TlDy4In3Se8 (space group P-6m2) by ML-r²SCAN+rVV10 -> hole mass 0.4 m_e
K2MgGeTe4 (space group I-42m) by ML-DFT-r2SCAN -> hole mass 0.8 m_e
Cs2RuCl3O2F (space group C2/m) by ML-DFT-r2SCAN -> hole mass 13 m_e
Ba7FeF12 (space group R-3) by ML-r²SCAN+rVV10 -> hole mass 17 m_e
Al10Si2O19 (space group Pm) by ML-r²SCAN+rVV10 -> hole mass 8 m_e
Ba3Ge4S7 (space group R3c), carriers: holes by ML-HSE06 with spin-orbit coupling where it matters, averaged at 300 K, over all directions -> mean hole mass in HSE06 2.1 mₑ
Ba3Si4Te (space group Pnma) by ML-DFT-r2SCAN -> hole mass 1.0 m_e
C14H14Sn (space group P-1) by ML-r²SCAN+rVV10 -> hole mass 6 m_e
Ho3ScSbNO7 (space group R3m) by ML-r²SCAN+rVV10 -> hole mass 2.6 m_e
ThMgAsN (space group P4/nmm) by ML-DFT-r2SCAN -> hole mass 0.5 m_e
Bi4CdS7 (space group C2/m) by ML-r²SCAN+rVV10 -> hole mass 0.8 m_e
Np(Ge2O4)2·2H2O (space group C2/c) by ML-r²SCAN+rVV10 -> hole mass 14 m_e
RbAlTi3O8 (space group Cm) by ML-DFT-r2SCAN -> hole mass 6 m_e
TaTi2CrSeO10 (space group C2/m) by ML-r²SCAN+U -> hole mass 5 m_e
C7H6S4 (space group P2_1/c) by ML-r²SCAN+rVV10 -> hole mass 5 m_e
YAl2GaS6 (space group C2/c) by ML-r²SCAN+rVV10 -> hole mass 1.4 m_e
MgCoCrS4 (space group Imma) by ML-DFT-r2SCAN -> hole mass 2.6 m_e
CsUNpO6 (space group Imma) by ML-DFT-r2SCAN -> hole mass 9 m_e
Rb4Cu2HgO4 (space group Pmna) by ML-r²SCAN+U -> hole mass 12 m_e
Ba6Mg4Fe10O25 (space group P-1) by ML-r²SCAN+U -> hole mass 13 m_e
Th3Pd3Sb4 (space group I-43d) by ML-DFT-r2SCAN -> hole mass 1.8 m_e
Mn2Nb2O7 (space group C2/m) by ML-r²SCAN+U -> hole mass 5 m_e
Rb2Pb3W3Se5O25 (space group P-4m2) by ML-DFT-r2SCAN -> hole mass 6 m_e
Sr4Zr3O10 (space group I4/mmm) by ML-DFT-r2SCAN -> hole mass 2.6 m_e
Ba2YNpMnO8 (space group Fm-3m) by ML-DFT-r2SCAN -> hole mass 5 m_e
GdHfBiO5 (space group P-1) by ML-DFT-r2SCAN -> hole mass 2.6 m_e
CaLaBr5 (space group C2/c) by ML-r²SCAN+rVV10 -> hole mass 1.6 m_e
NaKSnSeS2 (space group C2/m) by ML-r²SCAN+rVV10 -> hole mass 1.5 m_e
Rb2LiAgBi2H12 (space group P2_1) by ML-r²SCAN+rVV10 -> hole mass 1.3 m_e
C14H19Bi3O3 (space group P-1) by ML-r²SCAN+rVV10 -> hole mass 4 m_e
Ca2MoNiO6 (space group P-3m1) by ML-r²SCAN+U -> hole mass 2.8 m_e
Al5As3S3 (space group Pmm2) by ML-r²SCAN+rVV10, without spin-orbit coupling, averaged at 300 K, over all directions -> mean hole mass 0.8 mₑ